Surrogate-model predictions for known or invented materials.

BaPtZn2In in P4/mmm by ML-DFT-r2SCAN → imaginary part of the interband dielectric function at 1 eV 9.3
tetragonal Pd7Co14Zn8Al in P4/mmm by ML-DFT-r2SCAN → solar absorptance of an opaque sample 33.1 %